Surrogate-model predictions

Q: What does ML-estimated r2SCAN+rVV10 give for cubic YZn(110) on a monoclinic Nb2Se3(10-1) substrate?
A: The work of separation is 1.91 J/m².

Task: estimate the ML-estimated r2SCAN+rVV10 result for I-42d CuAlTe2(001) on Pm-3m BaSnO3(110).
Answer: work of separation 1.53 J/m²

Q: What does ML-estimated r2SCAN+rVV10 give for orthorhombic Mo2C(101) on an A15 Cr3Si(110) substrate?
A: The work of separation is 5.59 J/m².

Q: What does ML-estimated r2SCAN+rVV10 give for orthorhombic RuB2(110) on a CaFe2O4-type SrIn2O4(001) substrate (remark: this method failed a lab check: work of separation)?
A: The work of separation is 2.39 J/m².